Machine-learning estimates, not calculations

crystal  method  work of interfacial separation [J/m²]
413 MAX phase AlTi4N3(0001)/TaN(11-20) [P-6m2] junction  ML-predicted r²SCAN+rVV10  4.82